Neither calculated nor measured, every value below is a machine-learned model's estimate of what the named method would find. Some random noise has been added.

Surrogate HSE06 pair binding energy (neutral defects, positive if bound) for interstitial Al paired with interstitial Mn in zinc blende Si₀.₅Ge₀.₅ (modeled as an ordered alloy): 1.3 eV.
The surrogate r2SCAN functional places the solute segregation energy (energy with the dopant at its preferred interface site less that with it in the semiconductor) for Sb substituting for Si at the interface between Pb and Si (001) (remark: an idealized interface) at -1.5 eV.
Within the surrogate r2SCAN+rVV10 approximation, the work of separation after relaxation for Sn (100) on β-gallia-type Al<sub>2</sub>O<sub>3</sub> (100) with C at 2/3 monolayer coverage where the two meet (remark: this method failed a lab check: a work of adhesion's change between two substrates) takes the value about 0.20 J m⁻².
For the relaxed separation work (lower of the values for leaving the impurity on the film or on the substrate) for Tl (0001) on OsB<sub>2</sub> (110) with C at a dose of 3.0e14 cm^-2 between them (remark: this method has passed no lab check, and failed one on pairs that react), the surrogate r2SCAN+rVV10 value is 1.5 J m⁻².
Note that the surrogate r2SCAN relaxed work of separation (cost per unit area of detaching the film, with the impurity on the more favourable face) for the Au (001)/B-terminated NbB<sub>2</sub> (0001) boundary decorated with 1/3 ML of H (remark: not checked against measurements) is 1.2 J m⁻².
We report the surrogate r2SCAN work of separation (relaxed separated slabs minus the joined interface, per unit area, with the impurity on its preferred side) for Nb (110) on TiN (001) with 3.4 atoms/nm² of H between them (remark: not checked against measurements) as 2.0 J m⁻².
Our surrogate HSE06 estimate of the binding energy (positive if they attract) (between neutral defects) for an Ag substitutional adjacent to Nb in an interstitial position in diamond-cubic Ge is 1.87 eV.
Density functional theory with surrogate r2SCAN puts the segregation energy (final minus initial energy as the dopant leaves the semiconductor interior for the best interface site) for one In atom in place of a host Ge atom sitting between the NiSi<sub>2</sub> film and the Ge (001) surface (remark: an idealized interface) at -0.79 eV.
Turning to a defect pair of a C-for-Ga substitution and a H-for-Sb substitution in GaSb-I, the surrogate HSE06 E_b (neutral pair from neutral constituents, positive = bound) amounts to about 1.0 eV.
The segregation energy (best interface site versus semiconductor bulk, negative values favour pile-up) obtained with surrogate r2SCAN for Sb substituting for Ge at an interface site in the LaS/Ge (001) stack (remark: an idealized interface) is -1.37 eV.
Surrogate r2SCAN predicts the relaxed work of separation (impurity left on the energetically preferred surface) for CuAu (101) in contact with 4H-type SiC (11-20) across an interface containing Mn at a dose of 6.5e14 cm^-2 (remark: not checked against measurements) to be 2.3 J m⁻².
Estimated association energy (neutral pair from neutral constituents, positive = bound) for the boron-zinc pair (B_i–Zn_Ge) in diamond-cubic Ge (surrogate HSE06): 1.97 eV.
The pair binding energy (neutral defects, > 0 is attractive) that surrogate HSE06 assigns to a substitutional Y impurity at the Zn site complexed with a substitutional Ba impurity at the Zn site in zinc oxide ZnO is about 0.5 eV.
Density functional theory with surrogate r2SCAN puts the relaxed separation energy per unit area for Ir (111)/BaO-terminated BaSnO<sub>3</sub> (001) with S at 6.9 atoms per nm² between film and substrate (remark: not checked against measurements) at about 0.2 J m⁻².
Note that the surrogate r2SCAN best-site segregation energy for Te on a host lattice site at the interface that Si (001) forms with TaS<sub>2</sub> (remark: an idealized interface) is -1.6 eV.
We consider Sb on Ge's site next to interstitial F in zinc-blende SiGe (F-43m, an ordered alloy), for which the surrogate HSE06 complex binding energy for neutral pair from neutral constituents (energy cost of separating the pair) is 1.61 eV.
